Estimates, from a fitted model

compound | ML-estimated shear modulus [GPa]
SrDy2Ga2O7 = 77
Pr1.8Sr0.2MgIrO6 = 62
CoSiW = 137
MgTi2CoO6 = 83
Al2Si2O7 = 88
Nb2PdN = 81
Ba2CoSbO6 = 60
Mn2S = 55
CeLi5 (space group P6/mmm) = 6.0
CsF0.98Cl0.02 = 9.7
FeMo2C = 119
Tm4CoCd = 31.2
AgSbS = 12.2
Ti0.5753Ge0.3097Cr0.112O0.0018 = 83
Ca3Gd2Er2FeSi5 = 47.1
Ti0.97Ga0.03 (space group P6_3/mmc) = 45.6